Task: estimate the ML-r2SCAN+rVV10 result for amorphous Ta72As28 oxide (remark: a learned potential made the glass).
Answer: volumetric mass density 6.55 g/cc

Task: estimate the ML-r2SCAN with HSE06 band edges result for V(Hg) in Zn6Hg3As4S12 (R3) (remark: further charges may be stable).
Answer: (0/-) defect level above the top of the valence band 0.46 eV

Q: What does ML-r2SCAN+rVV10 with HSE06 band edges give for monolayer GeS on AuAl2(111) (remark: this method failed a lab check)?
A: The electron injection barrier is 0.96 eV.

Q: What does ML-r2SCAN+rVV10 give for amorphous Zn48Ga34Sn18 oxide (remark: a learned potential made the glass)?
A: The tensile modulus is 107 GPa.